* trigonal GeO2 (10-10)/MnPt (001), fit 2: ML-r²SCAN+rVV10 (remark: this method failed a lab check) work of separation 3.2 J/m²
* Pnma PdSi(011) on P63mc ZnS(10-10) [4H polytype]: ML-r²SCAN+rVV10 (remark: this method failed a lab check) work of separation 1.0 J/m²
* Al (110)/TlInSe2 (100), fit 4: ML-r²SCAN+rVV10 (remark: this method failed a lab check) work of separation 0.6 J/m²
* ZrNi3 (10-10)/Te (10-10): ML-r²SCAN+rVV10 (remark: this method failed a lab check) work of separation 2.7 J/m²
* BaO (100)/TiSb2 (110): ML-r²SCAN+rVV10 (remark: this method failed a lab check) work of separation 0.9 J/m²
* Fm-3m Co2FeAl(100) on C2221 BaNb2O6(010): ML-r²SCAN+rVV10 (remark: this method failed a lab check) work of separation 1.5 J/m²
* SrSn (111)/tetragonal BaTiO3 (210): ML-r²SCAN+rVV10 (remark: this method failed a lab check) work of separation 1.3 J/m²
* HfN (100)/Lu2O3 (100): ML-r²SCAN+rVV10 (remark: this method failed a lab check) work of separation 1.7 J/m²
* Pm-3m ScAl3(100) on Fm-3m LaTe(100): ML-r²SCAN+rVV10 (remark: this method failed a lab check) work of separation 1.4 J/m²
* Ti2C (111)/CeO2 (110): ML-r²SCAN+rVV10 (remark: this method failed a lab check) work of separation 3.8 J/m²
* ZrSe2 (0001)/Fe2B (101): ML-r²SCAN+rVV10 (remark: this method failed a lab check) work of separation 1.1 J/m²
* SnO2 (110)/Ca4Sb2O (001): ML-r²SCAN+rVV10 (remark: this method failed a lab check) work of separation 1.2 J/m²